| Formula | Space group | Method | Modulus of elasticity in shear [GPa] |
|---|---|---|---|
| Sr3Sc10Sb2MoO21 | P3m1 | ML-r²SCAN | 59 |
| PdCuZn6 | C2/m | ML-r²SCAN | 40.0 |